Machine-learning estimates, not calculations

BN (F-43m), interstitial Be next to interstitial K / ML-predicted HSE06 (remark: shallow levels aren't counted) / (−/0) level's depth below the conduction band minimum: 0.05 eV
cubic diamond (carbon), complex formed by a Ti substitutional and interstitial C / ML-HSE06 (remark: shallow levels aren't counted) / (0/+) level's depth below the conduction band minimum: 4.15 eV
hexagonal gallium mononitride, complex formed by a Sn atom occupying a Ga lattice site and interstitial N / ML-predicted HSE06 (remark: shallow levels aren't counted) / (0/+) level's depth below the conduction band minimum: 1.41 eV
sapphire (aluminum(III) oxide), complex formed by a Te atom occupying an O lattice site and an Y atom occupying an Al lattice site / ML-HSE06 (remark: shallow levels aren't counted) / (+/2+) level's depth below the conduction band minimum: 6.22 eV
baddeleyite-type hafnium(IV) oxide, complex formed by a Be atom occupying a Hf lattice site and a S atom occupying an O lattice site / estimated HSE06 (remark: shallow levels aren't counted) / (4+/6+) level's depth below the conduction band minimum: 5.03 eV
monoclinic gallium sesquioxide, complex formed by a Ca atom occupying a Ga lattice site and a Ga-site vacancy / ML-HSE06 (remark: shallow levels aren't counted) / (−/0) level's depth below the conduction band minimum: 2.3 eV
ZrSiO4 (I41/amd), vacancy of Zr next to interstitial Be / ML-predicted HSE06 (remark: shallow levels aren't counted) / (0/2+) level's depth below the conduction band minimum: 5.75 eV
monoclinic ZrO2 (P21/c), Ca on Zr's site next to Hf on Zr's site / surrogate HSE06 (remark: shallow levels aren't counted) / (2−/0) level's depth below the conduction band minimum: 3.95 eV
zinc-blende indium monophosphide (F-43m), complex formed by a Cl atom occupying a P lattice site and a P-on-In antisite defect / estimated HSE06 (remark: shallow levels aren't counted) / (0/+) level's depth below the conduction band minimum: 0.2 eV
cubic scandium sesquioxide (Ia-3), complex formed by a Zr atom occupying a Sc lattice site and a H interstitial defect / ML-estimated HSE06 (remark: shallow levels aren't counted) / (2−/0) level's depth below the conduction band minimum: 0.2 eV
ordered Hf0.5Zr0.5O2 (Pc), complex formed by a Li atom occupying a Zr lattice site and a Si atom occupying a Hf lattice site, an ordered alloy / estimated HSE06 (remark: shallow levels aren't counted) / (5−/3−) level's depth below the conduction band minimum: 0.05 eV
wurtzite beryllium monoxide, complex formed by a Li atom occupying a Be lattice site and an Y atom occupying a Be lattice site / ML-HSE06 (remark: shallow levels aren't counted) / (0/+) level's depth below the conduction band minimum: 8.76 eV
cubic yttrium sesquioxide, complex formed by a N atom occupying an O lattice site and a Ta atom occupying an Y lattice site / estimated HSE06 (remark: shallow levels aren't counted) / (−/0) level's depth below the conduction band minimum: 0.45 eV
sinoite (disilicon dinitride oxide), complex formed by a F atom occupying an O lattice site and a La atom occupying a Si lattice site / ML-HSE06 (remark: shallow levels aren't counted) / (0/+) level's depth below the conduction band minimum: 5.78 eV
alpha-quartz silicon(IV) oxide, complex formed by an As atom occupying a Si lattice site and a Be atom occupying a Si lattice site / ML-HSE06 (remark: shallow levels aren't counted) / (0/+) level's depth below the conduction band minimum: 6.72 eV
wurtzite aluminium nitride (P6_3mc), complex formed by a Cl atom occupying a N lattice site and a Fe atom occupying an Al lattice site / ML-predicted HSE06 (remark: shallow levels aren't counted) / (0/+) level's depth below the conduction band minimum: 0.47 eV
sphalerite zinc telluride, complex formed by a Si atom occupying a Zn lattice site and a Na interstitial defect / ML-predicted HSE06 (remark: shallow levels aren't counted) / (−/+) level's depth below the conduction band minimum: 0.44 eV
germanium-I, complex formed by an Ag substitutional and an Al substitutional / ML-estimated HSE06 (remark: shallow levels aren't counted) / (2−/−) level's depth below the conduction band minimum: 0.29 eV
2H-tungsten(IV) sulfide, complex formed by a P atom occupying a W lattice site and a C interstitial defect / ML-predicted HSE06 (remark: shallow levels aren't counted) / (0/+) level's depth below the conduction band minimum: 0.37 eV
fluorite calcium difluoride, complex formed by an Ag atom occupying a Ca lattice site and a Cu interstitial defect / ML-HSE06 (remark: shallow levels aren't counted) / (+/2+) level's depth below the conduction band minimum: 7.9 eV
beta-trisilicon tetranitride, complex formed by a Zr atom occupying a Si lattice site and a vanadium interstitial defect / ML-HSE06 (remark: shallow levels aren't counted) / (2−/−) level's depth below the conduction band minimum: 0.54 eV
4H-carborundum, complex formed by a vanadium atom occupying a Si lattice site and a vanadium atom occupying a Si lattice site / surrogate HSE06 (remark: shallow levels aren't counted) / (+/2+) level's depth below the conduction band minimum: 2.69 eV